{"formula": "monoclinic SrZn", "sg": "C2, monoclinic", "case": "(20-1) slab", "xc": "ML-r²SCAN+rVV10", "surface formation energy [J/m^2]": 0.52}
{"formula": "melt-quenched amorphous Ge32Se30La30Sb8", "xc": "ML-r²SCAN with HSE06's shift", "remark": "a learned potential made the glass; this method failed a lab check", "estimated Tauc optical gap [eV]": 1.42}
{"formula": "tetragonal O4ScTa", "sg": "I41/amd, tetragonal", "case": "(100) slab, from the bulk band edges", "xc": "ML-DFT (r2SCAN)", "VBM depth below vacuum [eV]": 8.04}
{"formula": "tetragonal PbS2Te", "sg": "P-421m, tetragonal", "xc": "ML-hybrid DFT (HSE06)", "clamped-ion dielectric permittivity ε(∞)": 11.3}